- Pmc21 AlGaN2(100) [wurtzite (11-20)] on P63/mmc MoS2(0001): ML-r2SCAN+rVV10 with HSE06 band edges ΔE_v (AlGaN2 relative to MoS2) -0.88 eV
- I4_1/amd HfSiO4(100)/Pnma SrGd2O4(100) stack: ML-r2SCAN+rVV10 with HSE06 band edges (remark: 4f levels left out) ΔE_v (HfSiO4 relative to SrGd2O4) -1.63 eV
- F-43m GaN(110)/P-4m2 AlGaAs2(100) [zincblende (110)] stack: ML-r2SCAN+rVV10 with HSE06 band edges ΔE_v (GaN relative to AlGaAs2) -1.62 eV
- P6_3mc GaN(10-10)/Fm-3m Rb2S(111) stack: ML-r2SCAN+rVV10 with HSE06 band edges ΔE_v (GaN relative to Rb2S) -0.32 eV
- F-43m SiGe(110)/F-43m InP(100) stack: ML-r2SCAN+rVV10 with HSE06 band edges ΔE_v (SiGe relative to InP) 0.67 eV
- F-43m ZnTe(110)/Fd-3m C(100) stack, fit 3: ML-r2SCAN+rVV10 with HSE06 band edges ΔE_v (ZnTe relative to C) 0.11 eV
- Pna2_1 BeSiN2(120)/Immm LiC(011) stack: ML-r2SCAN+rVV10 with HSE06 band edges ΔE_v (BeSiN2 relative to LiC) 0.69 eV
- I-42d CuAlTe2(001)/Fm-3m RbCl(110) stack: ML-r2SCAN+rVV10 with HSE06 band edges ΔE_v (CuAlTe2 relative to RbCl) 1.45 eV
- P4/nmm PbClF(001) on C2/c SrGa4O7(100): ML-r2SCAN+rVV10 with HSE06 band edges ΔE_v (PbClF relative to SrGa4O7) -0.19 eV
- R-3m SrZrN2(10-14) on F-43m BN(110): ML-r2SCAN+rVV10 with HSE06 band edges ΔE_v (SrZrN2 relative to BN) 1.78 eV
- F-43m BeSe(110)/R-3m RbDyO2(10-14) stack: ML-r2SCAN+rVV10 with HSE06 band edges (remark: 4f levels left out) ΔE_v (BeSe relative to RbDyO2) 0.49 eV
- P3_121 AlPO4(0001)/P2_1/c Ba3P14(10-1) stack: ML-r2SCAN+rVV10 with HSE06 band edges ΔE_v (AlPO4 relative to Ba3P14) -3.40 eV
- Pna2_1 ZnGeN2(010)/Cmce Bi2TeO6(010) stack: ML-r2SCAN+rVV10 with HSE06 band edges ΔE_v (ZnGeN2 relative to Bi2TeO6) 0.66 eV
- F-43m GaN(110)/P-4m2 InGaSb2(100) [zincblende (110)] stack: ML-r2SCAN+rVV10 with HSE06 band edges ΔE_v (GaN relative to InGaSb2) -1.97 eV
- R-3m Ba3Nb2O8(0001)/F-43m InAs(110) stack: ML-r2SCAN+rVV10 with HSE06 band edges ΔE_v (Ba3Nb2O8 relative to InAs) -2.04 eV
- Fd-3m Bi2Sn2O7(110)/P-3m1 SrMg2N2(0001) stack, fit 2: ML-r2SCAN+rVV10 with HSE06 band edges ΔE_v (Bi2Sn2O7 relative to SrMg2N2) -1.87 eV
- F-43m BAs(110)/Immm K2PtS2(001) stack: ML-r2SCAN+rVV10 with HSE06 band edges ΔE_v (BAs relative to K2PtS2) -0.40 eV
- P-43m Cu3NbSe4(110)/R-3m KNdTe2(10-14) stack: ML-r2SCAN+rVV10 with HSE06 band edges (remark: 4f levels left out) ΔE_v (Cu3NbSe4 relative to KNdTe2) -0.40 eV
- Pnma YF3(010)/I4_1/amd CaCrO4(110) stack: ML-r2SCAN+rVV10 with HSE06 band edges ΔE_v (YF3 relative to CaCrO4) -1.98 eV
- Fm-3m PbSe(110) on F-43m CdS(110): ML-r2SCAN+rVV10 with HSE06 band edges ΔE_v (PbSe relative to CdS) 1.42 eV
- R-3m Sr3V2O8(0001)/Pm-3m CsAu(110) stack: ML-r2SCAN+rVV10 with HSE06 band edges ΔE_v (Sr3V2O8 relative to CsAu) -3.00 eV
- P6_3mc CdS(11-20)/I4_1/amd YVO4(110) stack: ML-r2SCAN+rVV10 with HSE06 band edges ΔE_v (CdS relative to YVO4) 2.33 eV
- I-42d ZnSiAs2(101)/P2_12_12_1 BaGeO3(001) stack: ML-r2SCAN+rVV10 with HSE06 band edges ΔE_v (ZnSiAs2 relative to BaGeO3) 3.14 eV
- Pnma CaTiO3(001)/Fm-3m SnTe(110) stack: ML-r2SCAN+rVV10 with HSE06 band edges ΔE_v (CaTiO3 relative to SnTe) -3.82 eV
- P2/c ZnWO4(111)/Pnma Sb2Se3(100) stack: ML-r2SCAN+rVV10 with HSE06 band edges ΔE_v (ZnWO4 relative to Sb2Se3) -2.57 eV
- Pm-3m CsAu(110)/P-4m2 InGaAs2(100) [zincblende (110)] stack: ML-r2SCAN+rVV10 with HSE06 band edges ΔE_v (CsAu relative to InGaAs2) -0.49 eV
- P-31m SrSb2O6(10-11)/R-3c LaAlO3(0001) stack: ML-r2SCAN+rVV10 with HSE06 band edges ΔE_v (SrSb2O6 relative to LaAlO3) -0.86 eV
- Fm-3m Rb2S(111)/R-3m RbDyO2(0001) stack: ML-r2SCAN+rVV10 with HSE06 band edges (remark: 4f levels left out) ΔE_v (Rb2S relative to RbDyO2) 0.62 eV
- P2_1/c As2S3(010)/I4/mmm Ba2HfS4(001) stack: ML-r2SCAN+rVV10 with HSE06 band edges ΔE_v (As2S3 relative to Ba2HfS4) -0.86 eV
- Fm-3m AgBr(110)/F-43m ZnSe(110) stack: ML-r2SCAN+rVV10 with HSE06 band edges ΔE_v (AgBr relative to ZnSe) -0.31 eV
- Pnma CuSbS2(001)/F-43m CdSe(110) stack: ML-r2SCAN+rVV10 with HSE06 band edges ΔE_v (CuSbS2 relative to CdSe) 0.45 eV
- Fm-3m NiO(100)/Fm-3m Cs2PbCl6(100) stack: ML-r2SCAN+rVV10 with HSE06 band edges ΔE_v (NiO relative to Cs2PbCl6) 1.09 eV